Machine-learning estimates, not calculations

ML-estimated r2SCAN+rVV10 gives Nb(110) on YSi(111) (CrB structure) (remark: this method has passed no lab check, and failed one on pairs that react) an interfacial cleavage energy of 2.91 J m⁻².

ML-estimated r2SCAN+rVV10 gives body-centered cubic Na(110) deposited on rhombohedral LaCuO<sub>2</sub>(01-12) (remark: this method failed a lab check: work of separation) a work of separation (WoS) of 0.54 J m⁻².

ML-estimated r2SCAN+rVV10 predicts that hexagonal Zr(10-10) deposited on orthorhombic MgTi<sub>2</sub>O<sub>5</sub>(110) (remark: this method failed a lab check: work of separation) has a work of separation (WoS) of 2.82 J m⁻².

ML-estimated r2SCAN+rVV10 predicts that rhombohedral double perovskite Ba<sub>2</sub>BiSbO<sub>6</sub>(01-12) deposited on tetragonal MgSiAs<sub>2</sub>(001) has a work of separation (WoS) of 1.39 J m⁻².